Estimates, from a fitted model

Columns: ML-estimated elastic stiffness constant C44 [gigapascals]; ML-estimated enthalpy of formation [eV atom⁻¹]
Sb0.6Bi0.4 23.7 -0.03
rubidium silver bismuth chloride 7.9 -1.48
Ca0.98Nd0.02 14.5 -0.03
selenium hexafluoride 2.46 -1.62
CaCdSi 49.2 -0.42
CaCo3Nb2O9 63 -2.37
TiNbN 110 -1.19
CaPt3 85 -0.68
HgSe0.9Te0.1 17.9 -0.22
K5Be2CdF11 13.7 -3.13
pyrochlore O7Tb2Zr2 91 -3.84
Sc0.99Hf0.01 29.3 -0.14
BeFeCu2 103 -0.01
Ce2Mg2Mn2Si4Ge 62 -0.56
K3Tb3Zn2SiS10 20.2 -1.72
SrAl3 (Pm-3m) 40.8 -0.26
CrAlNi 90 -0.32
Er4Si3 (I-43d) 48.0 -0.82
NdVNi4 55 -0.26
Zn2Ti0.02V0.98O9P2 12.8 -2.38
Ir0.99Sn0.01 255 0.01
YAgGe (P6_3mc) 67 -0.69
Si2Br2O3 9.3 -2.35
ZrW2Se8 14.5 -0.55